Output of a DFT surrogate for real and hypothetical materials (not simulated directly):

We ran ML-r2SCAN with HSE06's shift on amorphous Si59Mg41 oxynitride with 38% N (remark: a learned potential made the glass; this method failed a lab check) and found that its estimated Tauc gap is 5.05 eV.